| Formula | Symmetry | Functional | Remark | Result |
|---|---|---|---|---|
| SrHfO₃–LaScO₃ heterointerface on a (001) Ba₀.₅Sr₀.₅HfO₃ substrate | - | an ML model of a dielectric-dependent hybrid + SOC | this method failed a lab check | valence band step from LaScO₃ to SrHfO₃ -0.5 eV |
| Pt₂Sr₃Zn₃ | Cmcm | ML-r²SCAN | - | ρ(300 K) 41 uOhm cm |